| formula | symmetry | case | method | remark | result |
|---|---|---|---|---|---|
| platinum | Pm$\bar{3}$n, cubic | P in dilute solid solution | ML-r²SCAN | - | solution energy relative to the elemental solute 0.23 eV |
| amorphous Au63Hf37 oxynitride with 31% N | - | - | ML-r2SCAN with HSE06's shift | a learned potential made the glass; this method failed a lab check | predicted Tauc gap 2.76 eV |
| amorphous gallium-germanium-selenium (13 at.% Ga, 23 at.% Ge and 64 at.% Se) | - | - | ML-r2SCAN+rVV10 | a learned potential made the glass | energy of formation ΔE$_{f}$ -0.32 eV per atom |
| film of rhombohedral Ti$_{5}$Al$_{2}$C$_{3}$(0001) on hexagonal AlN(10$\bar{1}$0) | - | - | ML-r2SCAN+rVV10 with HSE06 band edges | this method failed a lab check | E$_{c}$ − E$_{F}$ at the interface 2.39 eV |
| MgSb$_{2}$S$_{4}$ | P4$_{2}$/mbc, tetragonal | - | ML-r²SCAN | - | isotopically pure average lattice thermal conductivity at 300 K (r2SCAN, BTE) 2.44 W/m-K |
| Mg2HgCdS4 | Pmn21 | - | ML-HSEsol | - | total (electronic + ionic) dielectric constant 8.7 |
| RbLaS2(0001) covered by Sm2O2S(0001), coincidence cell 2 | - | - | ML-r2SCAN+rVV10 with HSE06 band edges | 4f levels left out | VBO (Sm$_{2}$O$_{2}$S relative to RbLaS$_{2}$) -2.89 eV |
| monolayer WSSe (Se side down) on Ni(110) | - | - | ML-r2SCAN+rVV10 | - | work of separation without relaxation 1.23 J/m2 |
| GaAs$_{1-x}$P$_{x}$ (x = 0.5625)/AlP on GaAs(001) | - | - | ML-HSE06 with spin–orbit coupling | this method failed a lab check | CBO (AlP relative to GaAs$_{0.4375}$P$_{0.5625}$) -0.58 eV |
| ZrNi$_{2}$Ga contact to GaN(000$\bar{1}$) | - | - | ML-r²SCAN | - | interfacial energy γ 0.57 J/m2 |
| Ca$_{6}$HgSb$_{2}$ | P$\bar{6}$2m, hexagonal | - | ML-r2SCAN+rVV10 | - | predicted band-gap energy 0.00 eV |
| body-centered tetragonal indium | - | Mo in dilute solid solution | ML-r²SCAN | - | solution energy relative to the elemental solute 2.15 eV |
| AgAlTeSe | Cc | Se vacancy, in the growth that favours it most | ML-r2SCAN+rVV10 with HSE06 band edges | further charges may be stable | formation energy ΔE$_{f}$ with the Fermi level at the center of the bandgap 1.98 eV |
| RuAuAl$_{2}$ (102) | P4/mmm, tetragonal | - | ML-r²SCAN | - | work function 4.87 eV |
| ZrNi contact to AlGaN$_{2}$(000$\bar{1}$) | - | - | ML-r2SCAN with HSE06 band edges | this method failed a lab check | E$_{c}$ − E$_{F}$ at the interface 1.56 eV |
| ZrTaNb$_{2}$ (112) | P4/mmm, tetragonal | - | ML-r²SCAN | - | work function 3.92 eV |
| Ca$_{4}$Zn$_{9}$In$_{3}$Pt$_{2}$ | Ibam, orthorhombic | - | ML-r²SCAN | - | plasma energy ħω_p 3.91 eV |
| amorphous (Al$_{0.79}$La$_{0.21}$)$_{2}$O$_{3}$ | - | - | ML-r2SCAN+rVV10 | a learned potential made the glass | Young's modulus of elasticity 120 GPa |
| LaZn$_{4}$ contact to BAs(001) | - | - | ML-r²SCAN | - | interfacial energy γ 0.01 J/m2 |
| Co$_{2}$Al$_{2}$Si$_{3}$ (100) | P$\bar{1}$, triclinic | - | ML-r²SCAN | - | work function 4.65 eV |
| Cd3TeS2 | Fdd2 | I on Te's site, in the growth that favours it most | ML-r2SCAN+rVV10 with HSE06 band edges | further charges may be stable | formation energy ΔE$_{f}$ with the Fermi level at the center of the bandgap -0.27 eV |
| amorphous B50Si32Sc18 oxide | - | - | ML-r2SCAN+rVV10 | a learned potential made the glass | gravimetric density 2.35 g/cm³ |
| Sr$_{2}$Cu$_{3}$Ge$_{5}$ (101) | Ibam, orthorhombic | - | an ML model of the study of adsorption in HSE06+D4 (starting from r2SCAN's structures) | - | E$_{ads}$ of CO (HSE06+D4) -0.80 eV |
| K8Zn4As4SeS | I-42d | - | ML-HSE | - | predicted band-gap energy 1.73 eV |
| Al$_{2}$SeAs | P$\bar{3}$m1, trigonal | - | ML-HSE06 with spin-orbit coupling where it matters, averaged at 300 K, over all directions | - | HSE06 mean hole effective mass m$_{h}$* 0.46 m0 |
| Na$_{2}$Ir$_{2}$O$_{7}$ | Fm$\bar{3}$m, cubic | - | ML-r²SCAN | - | compression modulus 138 GPa |
| orthorhombic dicalcium stannide | - | Nd$_{Ca}$ center | ML-r2SCAN with HSE06 band edges | further charges may be stable; 4f levels left out | acceptor ionization energy (0/-1) 0.52 eV |
| TmCuMg (10$\bar{1}$0) | P$\bar{6}$2m, hexagonal | - | ML-r²SCAN | - | work function 3.24 eV |
| ZnB4O7 | Pmn21 | at 300 K | ML-r²SCAN | - | isotopically pure lattice thermal conductivity 17.6 W/m-K |
| Zr(0001)–C(111) (diamond structure) interface | - | - | ML-r2SCAN+rVV10 | this method failed a lab check | ideal work of separation 3.14 J/m2 |
| Hf$_{2}$AlIn$_{2}$Fe$_{7}$ | F$\bar{4}$3m, cubic | - | ML-r²SCAN | - | plasma energy ħω_p 2.61 eV |
| bilayer TiBr2 | - | - | ML-r2SCAN+rVV10 | this method failed a lab check | W$_{sep}$ 0.201 J/m2 |